# Output of a DFT surrogate for real and hypothetical materials

1. tetragonal Ba<sub>2</sub>ZrSe<sub>4</sub> in No. 139, Ba vacancy: ML-r2SCAN with HSE06 band edges (remark: further charges may be stable) E(0/−1) - E<sub>VBM</sub> 0.35 eV
2. bcc Zn, La at infinite dilution: ML-DFT (r2SCAN) solution enthalpy referenced to the pure solute element 0.07 eV